# Approximate values from a learned model (not simulated directly)

Calculations on P6/mmm YGa2(10-11) on P213 ZrOS(110), fit 2 with ML-r²SCAN+rVV10 (remark: this method failed a lab check) yield a work of separation (WoS) of 1.29 J m⁻².

Calculations on the Pnma SrV₂O₆ (100)/Immm Na₂PtO₂ (010) interface with ML-r²SCAN+rVV10 (remark: this method failed a lab check) yield a work of separation (WoS) of 0.66 J m⁻².

With ML-r²SCAN+rVV10, we obtain for Pm-3m Sc3InN(100) on P-4m2 Ga2AsP(100) [zincblende (110)] (remark: this method failed a lab check) a work of separation (WoS) of 1.90 J m⁻².

With ML-r²SCAN+rVV10, we obtain for the C2/m As₂Te₃ (100)/C2/c GdNbO₄ (010) interface (remark: this method failed a lab check) a work of separation (WoS) of 0.30 J m⁻².

With ML-r²SCAN+rVV10, we obtain for the Pmmn TaNi₃ (001)/P6₃/m Ti₃Se₄ (10-10) interface, fit 3 (remark: this method failed a lab check) a work of separation (WoS) of 2.23 J m⁻².

With ML-r²SCAN+rVV10, we obtain for the R3m RbIO₃ (11-20)/F-43m ScAuSn (110) interface (remark: this method failed a lab check) a work of separation (WoS) of 1.65 J m⁻².

With ML-r²SCAN+rVV10, we obtain for the Im-3m Li (100)/R3m MoS₂ (0001) interface (remark: this method failed a lab check) a work of separation (WoS) of 1.01 J m⁻².

With ML-r²SCAN+rVV10, we obtain for the Pnma NdGaO₃ (001)/P-4m2 AlInP₂ (112) [zincblende (110)] interface (remark: this method failed a lab check) a work of separation (WoS) of 1.72 J m⁻².

With ML-r²SCAN+rVV10, we obtain for P63/mmc Cd(10-10) on R-3c GaF3(01-12) (remark: this method failed a lab check) a work of separation (WoS) of 0.39 J m⁻².

With ML-r²SCAN+rVV10, we obtain for P4/nmm SrHCl(001) on Fm-3m NaCl(100) (remark: this method failed a lab check) a work of separation (WoS) of 0.35 J m⁻².

Calculations on P213 CoSi(100) on F-43m BAs(100), fit 4 with ML-r²SCAN+rVV10 (remark: this method failed a lab check) yield a work of separation (WoS) of 2.35 J m⁻².

Calculations on Fm-3m NaBr(110) on Fd-3m ZnGa2O4(110), fit 2 with ML-r²SCAN+rVV10 (remark: this method failed a lab check) yield a work of separation (WoS) of 0.78 J m⁻².